Estimates from a network trained on simulations (not calculations):

compound & symmetry & method & G-modulus [GPa] \\
\hline
trigonal Ba$_3$Mn$_3$Nb$_2$Co$_2$O$_{17}$ & P$\bar{3}$m1 & ML-r2SCAN+U+rVV10 & 67 \\
orthorhombic HoCaNi & Cmcm & ML-r²SCAN & 17.6 \\
rhombohedral W$_3$U$_2$O$_{15}$ & R3c & ML-r2SCAN+U+rVV10 & 27.7 \\
orthorhombic Lu$_2$ZrO$_5$ & Pnma & ML-r2SCAN+rVV10 & 90 \\
trigonal LaCu$_3$Se$_3$ & P$\bar{3}$1m & ML-r2SCAN+rVV10 & 25.7 \\
tetragonal SrMg$_8$Ag$_4$ & I4/mmm & ML-r²SCAN & 22.2 \\
monoclinic CsTh$_3$AlInGaTe$_3$ & P2/m & ML-r2SCAN+rVV10 & 18.9 \\
NO2F & Aea2 & ML-r2SCAN+rVV10 & 4.38 \\
triclinic ThSiC$_2$ & P1 & ML-r²SCAN & 76 \\
triclinic Li$_3$Mn(PO$_4$)$_2$ & P$\bar{1}$ & ML-r2SCAN+U & 41.8 \\
orthorhombic La$_9$Y$_6$Mn$_2$Cu$_{21}$Si$_2$ & Amm2 & ML-r²SCAN & 24.2 \\
trigonal Sr$_3$CuTi$_2$O$_9$ & P$\bar{3}$m1 & ML-r2SCAN+U & 96 \\
Cr2TiCu & P4/mmm & ML-r²SCAN & 64 \\
monoclinic Hf$_6$Ti$_2$Mg$_4$N$_3$ & C2/m & ML-r²SCAN & 70 \\
NaGa2TeO4F5 & Pm & ML-r²SCAN & 55 \\
trigonal SrBi$_2$ & P321 & ML-r²SCAN & 14.2 \\
tetragonal PrBi$_2$AuO$_4$ & P4/mmm & ML-r2SCAN+rVV10 & 24.4 \\
rhombohedral BiScO$_2$ & R$\bar{3}$ & ML-r²SCAN & 36.2 \\
hexagonal Ti$_4$Mn$_3$BSb$_2$N & P$\bar{6}$m2 & ML-r²SCAN & 75 \\
Co3Hf(AsO4)4 & Pm & ML-r2SCAN+U & 43.1 \\
monoclinic La$_6$As$_2$GeSe$_3$ & C2/m & ML-r²SCAN & 40.3 \\
trigonal CsBe$_2$Cl$_5$ & P31m & ML-r²SCAN & 6.9 \\
Co(WO)2(PO4)2·4H2O & No. 2 & ML-r2SCAN+U & 27.7 \\
Y2Sc4GaCoAuC & P3m1 & ML-r²SCAN & 46.2 \\
monoclinic NaMn$_2$V$_2$(AsO$_4$)$_3$ & C2/c & ML-r2SCAN+U & 43.2 \\
cubic Fr$_2$RbMoF$_6$ & Fm$\bar{3}$m & ML-r2SCAN+U+rVV10 & 13.6 \\
tetragonal Ca$_5$Au$_2$Zn & I4/mcm & ML-r2SCAN+rVV10 & 15.0 \\
tetragonal Ca$_2$CuPd$_3$Ga$_4$ & P$\bar{4}$m2 & ML-r²SCAN & 17.3 \\
La2Sc4O9 & C2/m & ML-r²SCAN & 72 \\
Mn2AlB2 & I41/amd & ML-r²SCAN & 145 \\
GeCoSe3 & C2/m & ML-r2SCAN+rVV10 & 17.9 \\
monoclinic Mn$_2$Ni$_3$Ga & C2/m & ML-r²SCAN & 73 \\